Surrogate-model predictions

[ML-HSE06] In0.5Ga0.5As, with In and Ga in alternate (001) planes (the real alloy is mostly random), Si at a site normally held by As next to the Ba-on-In substitution (remark: shallow levels aren't counted): (+1/0) level measured from the valence band maximum = 0.06 eV